Estimates, from a fitted model

ML-estimated fundamental gap [eV]
Rb2Hg3Se4 = 1.95
AsLaS3 = 2.20
NaYSe2 = 3.23
I-42d Cu0.99InMn0.01Te2 = 0.97
CaBiTe0.8S1.2F = 0.68
NaTa2B3S10 = 2.09
K6EuAl2Se7 = 2.35
AgInSnS4 = 1.57
Ag6Mo9.16W0.84S33 = 1.59
MgSeS2.94O0.06 (#14) = 2.39
La1.7Sm0.3Hf2O5Se2 = 2.47
Cs2Ga6Ge1.8La1.2Te14 = 1.17
EuHgGeS4 = 2.35
CuIn0.36Ga0.64S1.88Se0.12 (#122) = 1.92
SrHgGeS4 = 3.01
Rb3Sb2InS11 = 2.26